a tetragonal ZrS(001)/rhombohedral LiRhO$_2$(10$\bar{1}$4) stack was studied in ML-r2SCAN+rVV10 with HSE06 band edges (remark: this method failed a lab check), where its Φ$_{Bn}$ equals 1.47 eV. a tetragonal Zr$_2$Ni(101)/X$_1$-La$_2$SiO$_5$(100) stack was studied in ML-r2SCAN+rVV10 with HSE06 band edges (remark: this method failed a lab check), where its Φ$_{Bn}$ equals 1.63 eV. Within ML-r2SCAN+rVV10 with HSE06 band edges, an α-Pt$_2$Si(101)/cubic KNiF$_3$(100) stack (remark: this method failed a lab check) is found to have a Φ$_{Bn}$ of 3.36 eV. a cubic LaSb(100)/cubic AlAs(100) stack was studied in ML-r2SCAN+rVV10 with HSE06 band edges (remark: this method failed a lab check), where its Φ$_{Bn}$ equals 1.19 eV. I4/mmm In(110) on R-3 BaSnF6(11-20), fit 3 was studied in ML-r2SCAN+rVV10 with HSE06 band edges (remark: this method failed a lab check), where its Φ$_{Bn}$ equals 0.67 eV. Within ML-r2SCAN+rVV10 with HSE06 band edges, P63/mmc Hf(10-10) on Pbca ZnSb(100) (remark: this method failed a lab check) is found to have a Φ$_{Bn}$ of 0.46 eV. Within ML-r2SCAN+rVV10 with HSE06 band edges, Fd-3m HfMo2(110) on P42/mnm MgTa2O6(100) (remark: this method failed a lab check) is found to have a Φ$_{Bn}$ of 0.52 eV. Within ML-r2SCAN+rVV10 with HSE06 band edges, a hexagonal TaSi$_2$(10$\bar{1}$0)/chalcopyrite AgGaTe$_2$(110) stack (remark: this method failed a lab check) is found to have a Φ$_{Bn}$ of 0.52 eV. a monoclinic HfTe$_3$(001)/antiperovskite Sr$_3$BiN(110) stack was studied in ML-r2SCAN+rVV10 with HSE06 band edges (remark: this method failed a lab check), where its Φ$_{Bn}$ equals 0.84 eV. Within ML-r2SCAN+rVV10 with HSE06 band edges, a fcc Pt(111)/rhombohedral LaSb$_5$O$_{12}$(10$\bar{1}$1) stack (remark: this method failed a lab check) is found to have a Φ$_{Bn}$ of 2.19 eV. an A15 Nb$_3$Te(110)/rhombohedral AgScO$_2$(01$\bar{1}$2) stack was studied in ML-r2SCAN+rVV10 with HSE06 band edges (remark: this method failed a lab check), where its Φ$_{Bn}$ equals 0.87 eV. Within ML-r2SCAN+rVV10 with HSE06 band edges, a cubic PtSn$_2$(111)/tetragonal PbTiO$_3$(210) stack, lattice match 2 (remark: this method failed a lab check) is found to have a Φ$_{Bn}$ of 0.77 eV.